Neural-network predictions (not first-principles results).

With ML-r2SCAN meta-GGA, we obtain for HfTiN2 [P4/mmm] a plasma energy ħω_p of 8.2 eV.

With ML-r2SCAN meta-GGA, we obtain for Au3Cu2Ti [P4/mmm] a plasma energy ħω_p of 5.5 eV.

With ML-r2SCAN meta-GGA, we obtain for W2U2N3 [C2/m] a plasma energy ħω_p of 2.1 eV.

Calculations on Fe2SiGe2Ru [P1] with ML-r²SCAN, from the Fermi surface yield an average unscreened plasma frequency of 1.2 eV.